Estimated by a model fitted to DFT

We ran ML-HSE06 on Sn hopping via vacancies in CaF2 (space group Fm-3m) (fluorite-type, on Ca's site, paired with a vacancy of Ca, charge 0) and found that its long-range migration barrier is 2.35 eV.